Throughout this document, values are a machine-learned model's estimates of what the named functional would produce, not calculations or measurements. Some random noise has been added.

According to ML-r2SCAN, the interfacial segregation energy for a single Au interstitial at the buried interface of YSe-covered SiGe(001) (remark: an idealized interface) equals -2.1 eV.
Note that the ML-r2SCAN separation energy per unit area (after relaxation, impurity kept on the side that minimizes the energy) for C-ended W2C(110) (ζ-Fe2N structure) coated with W(110), with S impurities at 5.6e14 cm⁻² at the boundary (remark: not checked against measurements) is about 0.7 J/m².
System: a pair of adjacent defects in zinc-blende BAs comprising the Cr-on-B substitution and interstitial Sc; functional: ML-HSE06; pair binding energy (neutral charge states, negative if unbound): about 2.4 eV.
The ML-r2SCAN data give the segregation energy (negative when the best interface site is more stable than a site inside the semiconductor) for the Ru/Ge(111) interface with S on the Ge sublattice (remark: an idealized interface) as -2.67 eV.
Within the ML-r2SCAN+rVV10 approximation, the separation energy per unit area (after relaxation, impurity kept on the side that minimizes the energy) for Os(0001) on Pt-ended PtCoO2(0001) (delafossite structure) with 10.4 atoms/nm² of H between them (remark: this method has passed no lab check, and failed one on pairs that react) takes the value about 3.0 J/m².
The entry for Ge occupying one Si site placed at the amorphous Tb2O3-on-Si(001) interface (remark: an idealized interface; a learned potential made the glass) records the ML-r2SCAN dopant segregation energy (best interface site relative to the semiconductor interior, negative if the interface is preferred) as 0.1 eV.
